Estimated by a model fitted to DFT

| formula | functional | remark | work of separation W_sep [J/m2] |
|---|---|---|---|
| orthorhombic PtSi(101)/cubic Ge(110) stack | ML-predicted r²SCAN+rVV10 | this method failed a lab check: work of separation | 2.05 |
| cubic Ag2O(110)/cubic SiGe(110) stack | ML-predicted r²SCAN+rVV10 | - | 2.72 |
| rhombohedral AlF3(01-12)/rhombohedral KNdTe2(10-14) stack | ML-predicted r²SCAN+rVV10 | - | 0.69 |
| cubic Ar(111)/rhombohedral MgTiO3(0001) stack | ML-predicted r²SCAN+rVV10 | - | 0.15 |
| tetragonal V5Si3(110)/orthorhombic Ag2BaSnS4(001) stack | ML-predicted r²SCAN+rVV10 | this method failed a lab check: work of separation | 2.71 |
| Pnnm Zr2Se(100) on Pm-3m Sr3SnO(110) | ML-predicted r²SCAN+rVV10 | - | 0.81 |
| P4/mmm FePt(001) on P63/mmc Nb2GaC(0001) | ML-predicted r²SCAN+rVV10 | - | 5.75 |
| Cmcm HfSi2(010) on Pnma PtSi(100) | ML-predicted r²SCAN+rVV10 | - | 3.68 |
| Sr(001) on Mo-ended Mo3Si(001) (A15 structure) | ML-predicted r²SCAN+rVV10 | this method has passed no lab check, and failed one on pairs that react | 1.75 |
| orthorhombic CaZrO3(010)/orthorhombic Sr3As4(110) stack | ML-predicted r²SCAN+rVV10 | - | 1.05 |
| Pm-3m NdZn(110) on R-3m NaRhO2(10-14) | ML-predicted r²SCAN+rVV10 | this method failed a lab check: work of separation | 2.6 |
| Al3Sc(111)/C54-type TiSi2(001) interface | ML-predicted r²SCAN+rVV10 | this method has passed no lab check, and failed one on pairs that react | 2.87 |
| cubic PbTiO3(100)/cubic PbSe(100) stack | ML-predicted r²SCAN+rVV10 | - | 0.61 |
| B2 HoMg(110)/L10 NbIr(110) stack | ML-predicted r²SCAN+rVV10 | - | 3.47 |
| trigonal CaMg2Bi2(0001)/trigonal Tm2O2S(0001) stack | ML-predicted r²SCAN+rVV10 | - | 1.01 |
| fcc Pt(100)/rock-salt LiH(100) stack | ML-predicted r²SCAN+rVV10 | this method failed a lab check: work of separation | 3.24 |
| cubic YPd3(100)/tetragonal ZnF2(100) stack | ML-predicted r²SCAN+rVV10 | this method failed a lab check: work of separation | 1.71 |
| Pt3Sn(111)/Ta-terminated Ta2AlC(0001) interface | ML-predicted r²SCAN+rVV10 | this method has passed no lab check, and failed one on pairs that react | 4.75 |
| trigonal ZrS2(0001)/rhombohedral AlF3(0001) stack | ML-predicted r²SCAN+rVV10 | - | 0.15 |
| Cu(001)/WSi-terminated W5Si3(110) interface | ML-predicted r²SCAN+rVV10 | this method has passed no lab check, and failed one on pairs that react | 3.94 |
| tetragonal Nb5Te4(100)/cubic ZrRu(100) stack | ML-predicted r²SCAN+rVV10 | - | 2.2 |
| hexagonal Co(10-10)/hexagonal Ru7B3(10-10) stack | ML-predicted r²SCAN+rVV10 | - | 4.65 |
| bcc V(110)/cubic NaBr(100) stack | ML-predicted r²SCAN+rVV10 | this method failed a lab check: work of separation | 0.51 |
| hexagonal Mg(10-11)/cubic BP(110) stack | ML-predicted r²SCAN+rVV10 | this method failed a lab check: work of separation | 1.99 |